{"compound": "La2Sc3Sn3", "space_group": "P42/mnm", "method": "ML-DFT (r2SCAN)", "shear modulus μ [GPa]": 38.1}
{"compound": "NiGaO3", "space_group": "Pnma", "method": "ML-hybrid DFT (HSE06)", "estimated band gap [eV]": 1.02}